# Estimates from a network trained on simulations

Te$_{0.54}$La$_{0.41}$Ti$_{0.05}$O$_{1.28}$N$_{0.34}$ glass | ML-HSE (remark: a learned potential made the glass) | estimated E$_{g}$ (with band tails): 3.25 eV
Ga$_{12}$Ge$_{11}$As$_{43}$Sb$_{34}$ glass (at.%) | ML-r2SCAN+D3 (remark: a learned potential made the glass) | estimated bandgap energy with band tails omitted: 1.25 eV
amorphous Si71Sr21Mg8 oxide | ML-HSE (remark: a learned potential made the glass) | estimated E$_{g}$ (with band tails): 5.45 eV
amorphous Si13Se2Te85 | ML-r2SCAN+D3 (remark: a learned potential made the glass) | estimated bandgap energy with band tails omitted: 1.00 eV
TiO$_{2}$–La$_{2}$O$_{3}$–SiO$_{2}$–SrO glass (63.3 mol% TiO$_{2}$, 13 mol% La$_{2}$O$_{3}$, 14.7 mol% SiO$_{2}$, 9 mol% SrO) | ML-HSE (remark: a learned potential made the glass) | estimated E$_{g}$ (with band tails): 4.44 eV
Ge$_{23}$Si$_{6}$Se$_{44}$S$_{27}$ glass (at.%) | ML-r2SCAN+D3 (remark: a learned potential made the glass) | estimated bandgap energy with band tails omitted: 2.00 eV
amorphous Si65La19Sc16 oxynitride with 8% N | ML-HSE (remark: a learned potential made the glass) | estimated E$_{g}$ (with band tails): 5.02 eV
amorphous Mg70Sc16Pt14 oxide | ML-HSE (remark: a learned potential made the glass) | estimated E$_{g}$ (with band tails): 4.37 eV
SiO$_{2}$–Sc$_{2}$O$_{3}$–ZrO$_{2}$ glass (78.7 mol% SiO$_{2}$, 12.4 mol% Sc$_{2}$O$_{3}$, 9 mol% ZrO$_{2}$) | ML-r²SCAN (remark: a learned potential made the glass) | estimated E$_{g}$ (with band tails): 4.30 eV
amorphous Ge68Al32 oxide | ML-HSE (remark: a learned potential made the glass) | estimated E$_{g}$ (with band tails): 4.71 eV
Ge$_{19}$As$_{17}$S$_{64}$ glass (at.%) | ML-r2SCAN+D3 (remark: a learned potential made the glass) | estimated bandgap energy with band tails omitted: 2.36 eV
MgO–Y$_{2}$O$_{3}$–Ta$_{2}$O$_{5}$ glass (64.9 mol% MgO, 26.4 mol% Y$_{2}$O$_{3}$, 8.8 mol% Ta$_{2}$O$_{5}$) | ML-HSE (remark: a learned potential made the glass) | estimated E$_{g}$ (with band tails): 4.89 eV
Si$_{12}$Sb$_{16}$Se$_{72}$ glass (at.%) | ML-HSE (remark: a learned potential made the glass) | estimated bandgap energy with band tails omitted: 2.00 eV
amorphous La53Al32Si15 oxide | ML-r²SCAN (remark: a learned potential made the glass) | estimated E$_{g}$ (with band tails): 4.23 eV
amorphous Mg40Si28Al19Ti13 oxide | ML-r²SCAN (remark: a learned potential made the glass) | estimated E$_{g}$ (with band tails): 3.40 eV
GeO$_{2}$–Sc$_{2}$O$_{3}$ glass (75.8 mol% GeO$_{2}$, 24.2 mol% Sc$_{2}$O$_{3}$) | ML-r²SCAN (remark: a learned potential made the glass) | estimated E$_{g}$ (with band tails): 3.77 eV
amorphous Si86Mg12Y2 oxynitride with 39% N | ML-HSE (remark: a learned potential made the glass) | estimated E$_{g}$ (with band tails): 4.45 eV
amorphous Y77S18Ti5 oxynitride with 37% N | ML-HSE (remark: a learned potential made the glass) | estimated E$_{g}$ (with band tails): 3.48 eV
Ge$_{24}$Si$_{12}$Te$_{40}$Se$_{24}$ glass (at.%) | ML-r2SCAN+D3 (remark: a learned potential made the glass) | estimated bandgap energy with band tails omitted: 1.20 eV
La$_{2}$O$_{3}$–SiO$_{2}$–TiO$_{2}$ glass (43.9 mol% La$_{2}$O$_{3}$, 40.3 mol% SiO$_{2}$, 15.8 mol% TiO$_{2}$) | ML-HSE (remark: a learned potential made the glass) | estimated E$_{g}$ (with band tails): 5.05 eV
Y$_{2}$O$_{3}$-Sc$_{2}$O$_{3}$-Al$_{2}$O$_{3}$ glass (molar ratio 44:30:26) | ML-r²SCAN (remark: a learned potential made the glass) | estimated E$_{g}$ (with band tails): 4.14 eV
amorphous Si72Sc28 oxynitride with 33% N | ML-HSE (remark: a learned potential made the glass) | estimated E$_{g}$ (with band tails): 4.27 eV
TiO$_{2}$–Y$_{2}$O$_{3}$–SiO$_{2}$ glass (55.7 mol% TiO$_{2}$, 26.6 mol% Y$_{2}$O$_{3}$, 17.7 mol% SiO$_{2}$) | ML-r²SCAN (remark: a learned potential made the glass) | estimated E$_{g}$ (with band tails): 3.29 eV
TiO$_{2}$–SiO$_{2}$–Ta$_{2}$O$_{5}$ glass (81.1 mol% TiO$_{2}$, 13.7 mol% SiO$_{2}$, 5.3 mol% Ta$_{2}$O$_{5}$) | ML-HSE (remark: a learned potential made the glass) | estimated E$_{g}$ (with band tails): 3.96 eV